Rough figures, taken from calculations and perturbed at random.

Entry for Nb2Se3 on AlGaN2(000-1) (remark: this method failed its lab check): approximate r²SCAN with HSE06 band edges Schottky barrier to the valence band = about 1.09 eV.
Modelling Fm-3m CoSi2 (110) on top of R3m GeTe (11-20) (remark: this method failed a lab check: a barrier's change between two metals on one substrate) with approximate r²SCAN+rVV10 with HSE06 band edges, one finds that the Schottky barrier to the valence band is about -0.34 eV.
Evaluating the Schottky barrier to the valence band for HfC on InGaAs2(001) (remark: this method failed a lab check: a barrier's change between two contacts on one III–V crystal; this method failed a lab check: a barrier's change between two nitrides or other such compounds on Si or Ge) with approximate r²SCAN with HSE06 band edges gives about 0.07 eV.
Approximate r²SCAN+rVV10 with HSE06 band edges predicts the Schottky barrier to the valence band for Fm-3m Cu(100) on Pm-3m RbGeI3(100) (remark: this method failed a lab check: a barrier's change between two metals on one substrate) to be about 0.34 eV.
The Schottky barrier to the valence band for Hf2Si on Si(110), with segregated Ti (remark: this method failed its lab check), according to approximate r²SCAN with HSE06 band edges, is 0.33 eV.
Note on an YGa2/AlSb (001) stack (remark: this method failed its lab check): Schottky barrier to the valence band with approximate r²SCAN with HSE06 band edges is 1.5 eV.
Our approximate r²SCAN with HSE06 band edges estimate of the Schottky barrier to the valence band for ZrZn on SiGe(001) (remark: this method failed its lab check) is about 0.68 eV.
The approximate r²SCAN with HSE06 band edges value of the Schottky barrier to the valence band for a RhSi/ZnSe (001) stack (remark: this method failed a lab check: a barrier's change between two contacts on one III–V crystal; this method failed a lab check: a barrier's change between two nitrides or other such compounds on Si or Ge) is about 1.18 eV.
Q: What is the approximate r²SCAN with HSE06 band edges Schottky barrier to the valence band for a Sc3CoC4/CdZnTe2 (110) stack (remark: this method failed its lab check)? A: 1.54 eV.
With approximate r²SCAN with HSE06 band edges, the Schottky barrier to the valence band for a crystalline Hf3ZrN4/ZrO2 gate stack, interfacial oxygen 4.5 nm⁻² (remark: a learned potential made the glass; doubtful) is 3.8 eV.
